Within ML-DFT (r2SCAN), Cs₄InHgH₉ in P-4m2 is found to have a hole mass of 1.19 m_e.

GaAs0.125Sb0.875/In0.75Ga0.25As0.4375P0.5625 on Ge(110) was studied in ML-HSE06+SOC (remark: this method failed a lab check), where its electron barrier from the first layer into the second equals -0.13 eV.

Within ML-r²SCAN+rVV10, In(101) on Al-ended Ti2AlC(0001) (211 MAX structure) (remark: this method failed a lab check) is found to have a work of separation of 1.49 J/m².

Within ML-DFT (r2SCAN), MgAsSe3 in C2/m is found to have a static permittivity of 9.6.

The (1 0 0) face of La₁₆Ir₁₅AsO₄₈ in P1 was studied in ML-r²SCAN+U, where its ionization energy equals 3.66 eV.

Na₃Sr₄La₂Hf₄O₁₅ in P2 was studied in ML-DFT (r2SCAN), where its predicted band gap equals 0.00 eV.

Within ML-r²SCAN+rVV10, Rb3IF2 in Immm is found to have a predicted band gap of 4.43 eV.

The (0 0 1) face of PBiS₃ in Pnma (from the bulk band edges) was studied in ML-hybrid DFT (HSE06), where its ionization energy equals 6.05 eV.

The (0 4 1) face of Y₅Au₂Ge₂ in Cmce was studied in ML-DFT (r2SCAN), where its work function equals 3.31 eV.

The Al–Cd antisite pair in Al₇Cd₁₁Te₈As₇S₃ in R3m (charge: 0) was studied in ML-r²SCAN+rVV10, where its energy to exchange two nearby atoms equals 0.15 eV.

Hf₃Zr₃Sc₂GaOs₃ in P4/mmm was studied in ML-DFT (r2SCAN), where its predicted band gap equals 0.00 eV.

Within ML-DFT (r2SCAN), the (1 0 0) face of Te₆Mo₄RuAu₂ in Cmmm is found to have a work function of 4.77 eV.

the ML GeS/Sb(01-12) interface was studied in ML-r²SCAN+rVV10 with HSE06 band edges (remark: this method failed a lab check), where its electron barrier equals 1.14 eV.

The (0001) face of BiNp₂Li₆ in P-31m was studied in ML-DFT (r2SCAN), where its adsorption energy of OOH by r2SCAN equals 1.85 eV.

RuBeSi in Fdd2 (temperature: 300) was studied in ML-DFT (r2SCAN), where its mean lattice thermal conductivity with one isotope of each element at 300 K by the Boltzmann equation in r2SCAN equals 26.3 W/(m K).

K₈Sc₄TeO₁₃ in P-31m was studied in ML-r²SCAN+rVV10, where its predicted band gap equals 3.37 eV.

Within ML-hybrid DFT (HSE06), a V(Pt) center in CaPt₄P₆ in C2/c (remark: further charges may be stable) is found to have a transition level above valence band (0/-1) of 0.31 eV.

Sc₂Mo₃O₁₂ in C2/c was studied in ML-DFT (r2SCAN), where its hole mass equals 7.9 m_e.

A dilute Si dopant in face-centered cubic Au was studied in ML-DFT (r2SCAN), where its heat of solution from its element equals 0.98 eV.

KGdCuO₃ in Immm was studied in ML-hybrid DFT (HSE06), where its electronic permittivity equals 3.97.

In₁₂SnPd₁₁Se₃₆ in P3m1 was studied in ML-HSE06+D3, where its energy of formation equals -0.48 eV/atom.

Ti₅Sn₅O₁₄ in P1 was studied in ML-DFT (PBEsol), where its energy of formation equals -2.32 eV/atom.

Within ML-DFT (r2SCAN), a PbSi₃ electrode on a-ZrO₂ (remark: a learned potential made the glass) is found to have a unrelaxed work of separation of 1.04 J/m².

Within ML-DFT (r2SCAN), a V(Au)⁰ center in TiAuMg in P6₃/mmc (Au-rich regime) is found to have a defect formation energy of 2.58 eV.

Within ML-r²SCAN with HSE06 band edges, a film of Pt₃Ga on GaSb(110) (remark: this method failed a lab check) is found to have an electron barrier of 0.41 eV.

PdPtCuAl in F-43m was studied in ML-DFT (r2SCAN), where its plasma frequency equals 7.04 eV.

CsZn₂HP₂O₈ in P1 was studied in ML-DFT (r2SCAN), where its electronic permittivity equals 2.46.

The (0 1 0) face of Bi₂NbMnO₆ in P2₁/c was studied in ML-r²SCAN+U, where its surface energy equals 0.69 J/m2.

Within ML-r²SCAN+rVV10, RbLiHgTe₂ in I-4m2 is found to have an energy of formation of -0.87 eV/atom.

LiBr(100) on an AgScO₂(01-12) substrate was studied in ML-r²SCAN+rVV10 (remark: this method failed a lab check), where its work of separation equals 0.61 J/m².

LaIrAuGe₂ in P4/nmm was studied in ML-DFT (r2SCAN), where its plasma frequency equals 4.44 eV.

Within ML-r²SCAN+rVV10, Rb₆Na₂NbSe₃S₆ in P6₃/mcm is found to have an energy of formation of -1.22 eV/atom.